Estimates, from a fitted model

Columns: ML-estimated E_g [eV]; ML-estimated formation enthalpy [eV/atom]; ML-estimated Debye temperature θ_D [K]; ML-estimated total thermal conductivity [W/(m K)]; ML-estimated high-frequency permittivity
TlInSe₃: 1.41, -0.43, 151, 0.60, 8.2
LiMgP0.95V0.05O4: 5.15, -2.84, 704, 3.7, 2.54
BeAs₂: 1.22, -0.25, 417, 22, 10.1
BaSc2Ge4S6 (space group Pbca): 1.48, -1.25, 309, 1.2, 8.3
BaNaSbTe₃: 1.06, -0.98, 153, 0.50, 8.9
Ba2As0.83Bi1.17Se5: 1.10, -1.18, 189, 0.47, 10.1
Pd2.5Co0.5TeO6: 1.45, -0.94, 372, 4.9, 6.3
VTeF: 0.98, -1.69, 224, 4.0, 7.7